cubic LuPd4Ga (space group F-43m), (331) facet by ML-DFT-r2SCAN -> surface energy 1.34 J/m2
Ti5Sn2S3 (space group R-3m) by ML-DFT-r2SCAN -> shear modulus 55 GPa
triclinic ordered Cs2K1.5Rb1.5SnP3 (space group P-1) by ML-r2SCAN+rVV10 -> energy of formation -0.50 eV/atom
amorphous Zn45Sn40C15 oxide by ML-DFT-r2SCAN (remark: a learned potential made the glass) -> static dielectric constant 13.4
tetragonal CuAg2Zn9 (space group I41/amd) by ML-DFT-r2SCAN -> plasma frequency 5.95 eV
rhombohedral Ta4V3Re3Bi4Mo7 (space group R-3m) by ML-DFT-r2SCAN -> energy of formation -0.05 eV/atom
LaPd3(110) (Pm-3m)/CaF2(111) (Fm-3m) interface by ML-r2SCAN+rVV10 with HSE06 band edges (remark: this method failed a lab check) -> electron barrier 2.81 eV
palladium in molybdenum at 600 K by ML-DFT-r2SCAN -> free energy of segregation to grain boundaries -1.17 eV
W5Si3 deposited on Ga2AsP(110) by ML-DFT-r2SCAN -> interface energy 1.54 J/m²
tetragonal GeAg6Ga2 (space group P4/mmm) by ML-DFT-r2SCAN -> bulk modulus 91 GPa
monoclinic In4SnO8 (space group C2/m) by ML-DFT-r2SCAN -> shear modulus 49 GPa
CsMnSn3O8 (space group P1) by ML-r2SCAN+U -> energy of formation -1.91 eV/atom
YOF(0001) (R-3m)/SrY2O4(001) (Pnma) junction by ML-r2SCAN+rVV10 with HSE06 band edges -> valence offset (film less substrate) -0.69 eV
Sb2Se3(100) (Pnma)/CuScS2(11-20) (P3m1) junction by ML-r2SCAN+rVV10 with HSE06 band edges -> valence offset (film less substrate) -0.60 eV
trigonal WO3P2Ba4 (space group P3221) by ML-r2SCAN+U+rVV10 -> hole mass 2.50 m_e
junction between PbSnO3 and BaZrO3, pseudomorphic on Sr0.5Pb0.5Hf0.5Ti0.5O3(001) by an ML model of a dielectric-dependent hybrid + spin-orbit coupling (remark: this method failed a lab check) -> hole barrier from the first layer into the second 0.83 eV
monoclinic BiIn3S4 (space group Cc), iodine substituting for sulfur by ML-DFT-HSE06 (remark: further charges may be stable) -> transition level above valence band (+1/0) 1.19 eV
Al0.5Ga0.5As/In0.4375Al0.1875Ga0.375As on InP(001) by ML-HSE06 + spin-orbit coupling (remark: this method failed a lab check) -> hole barrier from the first layer into the second -0.01 eV
tetragonal Ta3Cu4 (space group I4/mmm), (001) facet by an ML model of the study of adsorption in HSE06+D4 (starting from r2SCAN's structures) -> adsorption energy of H by HSE06+D4 -0.54 eV
melt-quenched amorphous (HfO2)0.477(GeO2)0.386(Y2O3)0.136 by ML-r2SCAN+rVV10 (remark: a learned potential made the glass) -> Young's modulus 112 GPa
NaRh2P2 (space group P4/mmm) by ML-DFT-r2SCAN -> phonon-limited resistivity at 300 K 24.5 μΩ cm
PtSc2 (space group Fm-3m) by ML-DFT-r2SCAN -> phonon-limited resistivity at 300 K 67 μΩ cm
junction between In0.25Al0.75As0.375P0.625 and In0.3125Al0.6875P, pseudomorphic on GaAs(001) by ML-HSE06 + spin-orbit coupling (remark: this method failed a lab check) -> electron barrier from the first layer into the second -0.08 eV
SrAuGaSe3 (space group C2/m), at 300 K by ML-DFT-r2SCAN -> isotopically pure lattice thermal conductivity 0.81 W/(m K)